At the ML-r²SCAN+rVV10 level, amorphous As20Se68Te12 (remark: a learned potential made the glass) shows a mass density of 4.55 g/cm3.

According to ML-r²SCAN+rVV10, LiGaS₃O₆Cl₄ (space group P1) has an effective hole mass of 10.1 m₀.